Rough figures, taken from calculations and perturbed at random

[approximate HSE06] zinc-blende InP in F-43m, O on P's site next to Si on In's site: pair binding energy (O_P (q = +1) + Si_In (q = +1) ⇌ (O_P-Si_In) (q = +2), isolated defects minus complex) = 0.32 eV
[approximate HSE06] beta-gallium oxide in C2/m, no. 12, Zn–Zr complex (Zn_Ga–Zr_Ga): pair binding energy (Zn_Ga (q = -1) + Zr_Ga (q = +1) ⇌ (Zn_Ga-Zr_Ga) (q = 0), isolated defects minus complex) = 0.59 eV
[approximate HSE06] cubic BAs in F-43m, Be on B's site next to a vacancy of As (remark: Be_B–v_As can rearrange into a lower defect; v_As(+1) can rearrange into a lower defect): pair binding energy (Be_B (q = -1) + Vac_As (q = +1) ⇌ (Be_B-Vac_As) (q = 0), isolated defects minus complex) = 1.46 eV
[approximate HSE06] h-boron nitride in P63/mmc, no. 194, Be–vacancy complex (Be_B–Vac_N): pair binding energy (Be_B (q = -1) + Vac_N (q = -1) ⇌ (Be_B-Vac_N) (q = -2), isolated defects minus complex) = 0.85 eV
[approximate HSE06] zinc-blende aluminum arsenide, C–H complex (C_As–H_i): pair binding energy (C_As (q = -1) + H_i (q = +1) ⇌ (C_As-H_i) (q = 0), isolated defects minus complex) = 1.38 eV
[approximate HSE06] rutile titanium dioxide in P42/mnm, no. 136, Mg–H complex (Mg_Ti–H_i) (remark: sensitive to the host's soft mode; the host may rearrange around Mg_Ti–H_i(+2)): pair binding energy (Mg_Ti (q = 0) + H_i (q = +1) + h⁺ ⇌ (Mg_Ti-H_i) (q = +2), isolated defects minus complex) = 0.04 eV
[approximate HSE06] α-quartz silica in P3221, no. 154, C–Hf complex (C_O–Hf_Si) (remark: C_O–Hf_Si(-1) has rearranged away from the named sites): pair binding energy (C_O (q = -1) + Hf_Si (q = 0) ⇌ (C_O-Hf_Si) (q = -1), isolated defects minus complex) = 0.86 eV
[approximate HSE06] 2H-molybdenum disulfide, P–Ti complex (P_S–Ti_Mo): pair binding energy (neutral defects, isolated defects minus complex) = -0.17 eV
[approximate HSE06] zinc-blende ZnS, Cl–vacancy complex (Cl_S–Vac_S): pair binding energy (Cl_S (q = +1) + Vac_S (q = 0) ⇌ (Cl_S-Vac_S) (q = +1), isolated defects minus complex) = 0.34 eV
[approximate HSE06] c-indium oxide, Ge–F complex (Ge_In–F_i) (remark: Ge_In–F_i can rearrange into a lower defect; F_i can rearrange into a lower defect): pair binding energy (Ge_In (q = +1) + F_i (q = 0) ⇌ (Ge_In-F_i) (q = +1), isolated defects minus complex) = 0.14 eV
[approximate HSE06] 2H-aluminum nitride, Ge–Si complex (Ge_Al–Si_Al): pair binding energy (Ge_Al (q = +1) + Si_Al (q = +1) ⇌ (Ge_Al-Si_Al) (q = +2), isolated defects minus complex) = -0.55 eV
[approximate HSE06] cubic Sc2O3 in Ia-3, N on O's site next to interstitial H (remark: N_O–H_i(+5) may not be converged): pair binding energy (N_O (q = +4) + H_i (q = +1) ⇌ (N_O-H_i) (q = +5), isolated defects minus complex) = -0.57 eV